A fitted model's guesses (not first-principles results)

At the ML-r2SCAN+U level, CaCoO(AsO$_{4}$) in P2$_{1}$2$_{1}$2$_{1}$ (remark: without LO-TO splitting) shows a highest phonon wavenumber at q = 0 (without LO–TO splitting) of 895 cm-1. At the ML-DFT (r2SCAN) level, SrLa$_{4}$Ni$_{3}$SO$_{15}$ in P2$_{1}$/c (remark: without LO-TO splitting) shows a highest phonon wavenumber at q = 0 (without LO–TO splitting) of 910 cm-1. At the ML-DFT (r2SCAN) level, Ca$_{4}$Mo$_{6}$O$_{19}$ in I23 (remark: without LO-TO splitting) shows a highest phonon wavenumber at q = 0 (without LO–TO splitting) of 835 cm-1. According to ML-DFT (r2SCAN), tetragonal perovskite KNbO$_{3}$ (remark: without LO-TO splitting) has a highest phonon wavenumber at q = 0 (without LO–TO splitting) of 728 cm-1. At the ML-DFT (r2SCAN) level, LiMg$_{4}$RhF$_{12}$ in Cmm2 (remark: without LO-TO splitting) shows a highest phonon wavenumber at q = 0 (without LO–TO splitting) of 613 cm-1. According to ML-r2SCAN0, Mg(ClO$_{3}$)$_{2}$·H$_{2}$O in P2$_{1}$/c (remark: without LO-TO splitting) has a highest phonon wavenumber at q = 0 (without LO–TO splitting) of 3676 cm-1. According to ML-DFT (r2SCAN), RbAu$_{4}$Bi$_{4}$ in P4$_{2}$/nmc (remark: without LO-TO splitting) has a highest phonon wavenumber at q = 0 (without LO–TO splitting) of 143 cm-1. According to ML-r2SCAN0, BaNa3CaMg3O16 in P-3 (remark: without LO-TO splitting) has a highest phonon wavenumber at q = 0 (without LO–TO splitting) of 1261 cm-1.